Estimates, from a fitted model

Table. ML-estimated band gap [eV].
Mn0.8Zn0.2SiN2 is 3.75
C2/m Cs$_{2}$IrLi$_{2}$O$_{4}$ is 1.08
SnTe3Zn2 is 1.01
MgGa$_{2}$S$_{0.8}$Se$_{3.2}$ is 2.98
Ba$_{3}$FeS$_{3.8}$Se$_{0.2}$Cl is 1.59
Pr$_{0.75}$Bi$_{0.25}$Ho$_{3}$S$_{6}$ is 1.91
ZnCd3Te4 is 1.63
Rb$_{2}$PdS$_{2}$ is 1.79
RbSn$_{2}$Cl$_{5}$ is 3.95
Li$_{0.5}$K$_{1.5}$SiTeO$_{6}$ is 4.64
As$_{1.9}$P$_{0.1}$Os is 0.88
Sr$_{0.08}$Cd$_{0.92}$CoO$_{2}$ is 2.16
Li0.8K0.2ZnPS4 is 3.33
Gd0.82Al0.18H3 is 2.93
AgAs(TeS3)2 is 1.67
Pb$_{0.4}$Mn$_{0.6}$Se is 1.13